Machine-learning estimates, not calculations

{"formula": "monoclinic HfO2", "case": "(Sc(Hf)–Be(i)) defect complex", "xc": "ML-HSE06 hybrid DFT", "remark": "shallow levels aren't counted", "transition level above valence band (+1/-1) [eV]": 4.66}
{"formula": "AlN", "case": "migration of the vanadium interstitial, triply positive", "xc": "ML-estimated r2SCAN meta-GGA", "migration barrier [eV]": 2.06}
{"formula": "4H-SiC", "sg": "P63mc", "case": "(Co(i)–Si(i)) defect complex", "xc": "ML-estimated HSE06 hybrid DFT", "binding energy (positive if they attract) (Co_i(+1) + Si_i(+2) → Co_i–Si_i(+3)) [eV]": -0.65}
{"formula": "monoclinic ZrO2", "sg": "P21/c", "case": "(Nb(Zr)–Sn(Zr)) defect complex", "xc": "ML-estimated HSE06 hybrid DFT", "remark": "shallow levels aren't counted", "transition level above valence band (0/-1) [eV]": 4.13}
{"formula": "θ-Al2O3", "sg": "C2/m", "case": "(N(O)–Sc(Al)) defect complex", "xc": "ML-estimated HSE06 hybrid DFT", "remark": "shallow levels aren't counted", "transition level above valence band (+1/0) [eV]": 1.42}